Surrogate-model predictions

| Formula | Theory | Remark | Result |
|---|---|---|---|
| cubic YB6(111) covered by hexagonal Nd(0001) | estimated r2SCAN+rVV10 | - | interface separation energy 2.3 J/m² |
| cubic YMg(110) covered by cubic RuAl(111) | estimated r2SCAN+rVV10 | - | interface separation energy 3.8 J/m² |
| chalcopyrite AgGaTe2(110) covered by tetragonal ZrSiSe(001) | estimated r2SCAN+rVV10 | this method failed a lab check: work of separation | interface separation energy 0.2 J/m² |
| sillenite Bi12SiO20(100) covered by tetragonal MoSi2(001) | estimated r2SCAN+rVV10 | this method failed a lab check: work of separation | interface separation energy 1.7 J/m² |
| Fm-3m Cu(110) on Pm-3n Nb3Sn(110) | estimated r2SCAN+rVV10 | - | interface separation energy 4 J/m² |
| fcc Co(100) covered by hexagonal MnAs(10-10) | estimated r2SCAN+rVV10 | - | interface separation energy 2.8 J/m² |
| trigonal TiS2(0001) covered by cubic YIr2(111) | estimated r2SCAN+rVV10 | this method failed a lab check: work of separation | interface separation energy 2.4 J/m² |
| SiO2(101) (P4_12_12) covered by cubic ScAl3(111) | estimated r2SCAN+rVV10 | this method failed a lab check: work of separation | interface separation energy 2.5 J/m² |
| I4/mmm ZrH2(112) on P42/nmc HfO2(001) | estimated r2SCAN+rVV10 | this method failed a lab check: work of separation | interface separation energy 1.7 J/m² |
| I4/mmm Pa(110) on Pnma SrSnO3(001) | estimated r2SCAN+rVV10 | this method failed a lab check: work of separation | interface separation energy 5 J/m² |
| cubic PtAl(111) covered by fcc Ag(111) | estimated r2SCAN+rVV10 | - | interface separation energy 2.4 J/m² |
| trigonal SnSe2(0001) covered by monoclinic As2Te3(100) | estimated r2SCAN+rVV10 | - | interface separation energy 0.2 J/m² |
| monoclinic HfSe3(10-1) covered by tetragonal Ba2OTe(001) | estimated r2SCAN+rVV10 | - | interface separation energy 0.4 J/m² |
| cubic PdCu3(100) covered by 1T-PtTe2(0001) | estimated r2SCAN+rVV10 | - | interface separation energy 1.7 J/m² |
| CoAl(110) on a KTaO3(110) substrate | estimated r2SCAN+rVV10 | this method failed a lab check: a work of adhesion's change between two substrates | work of interfacial separation per unit area 1.1 J/m² |
| P63/mmc Ti(0001) on P6322 BaAl2O4(0001) | estimated r2SCAN+rVV10 | this method failed a lab check: work of separation | interface separation energy 2.6 J/m² |
| monoclinic Co2Al9(101) covered by α-Pa(110) | estimated r2SCAN+rVV10 | - | interface separation energy 3.9 J/m² |
| I-42d AgAlTe2(110) on C2/m AlNbO4(20-1) | estimated r2SCAN+rVV10 | - | interface separation energy 0.6 J/m² |
| Pt3Sn(111) on a SrMoO4(001) substrate | estimated r2SCAN+rVV10 | this method failed a lab check: a work of adhesion's change between two substrates | work of interfacial separation per unit area 0.7 J/m² |
| orthorhombic SrNbO3(010) covered by orthorhombic ZrSi(010) | estimated r2SCAN+rVV10 | - | interface separation energy 1.8 J/m² |
| I4/mcm Hf2Ge(112) on P212121 BaSiO3(001) | estimated r2SCAN+rVV10 | this method failed a lab check: work of separation | interface separation energy 1.7 J/m² |
| Fd-3m LaRh2(111) on Fm-3m Rh(111) | estimated r2SCAN+rVV10 | - | interface separation energy 3.6 J/m² |
| orthorhombic ZrTe5(010) covered by orthorhombic Ag3Sn(021) | estimated r2SCAN+rVV10 | - | interface separation energy 0.5 J/m² |
| Fm-3m Ag(110) on I41/amd TaBO4(100) | estimated r2SCAN+rVV10 | this method failed a lab check: work of separation | interface separation energy 0.8 J/m² |
| Sr(111) on a CaMoO4(112) substrate | estimated r2SCAN+rVV10 | this method failed a lab check: a work of adhesion's change between two substrates | work of interfacial separation per unit area 1.2 J/m² |
| cubic YMg(110) covered by tetragonal CuAu(110) | estimated r2SCAN+rVV10 | - | interface separation energy 3 J/m² |
| tetragonal Y2BiO2(001) covered by hcp Tl(0001) | estimated r2SCAN+rVV10 | - | interface separation energy 1.7 J/m² |
| Pnma HfSi(110) on P63/mcm Hf5Si3(10-10) | estimated r2SCAN+rVV10 | - | interface separation energy 4.1 J/m² |
| tetragonal Bi2O2Te(112) covered by hexagonal TaS2(0001) | estimated r2SCAN+rVV10 | this method failed a lab check: work of separation | interface separation energy 0.5 J/m² |
| tetragonal Ba2CaWO6(001) covered by L12 NbIr3(100) | estimated r2SCAN+rVV10 | this method failed a lab check: work of separation | interface separation energy 2 J/m² |
| cubic ScPtSb(100) covered by post-perovskite CaPtO3(011) | estimated r2SCAN+rVV10 | - | interface separation energy 2.3 J/m² |
| tetragonal SnO(001) covered by hexagonal V2AlC(0001) | estimated r2SCAN+rVV10 | this method failed a lab check: work of separation | interface separation energy 1.8 J/m² |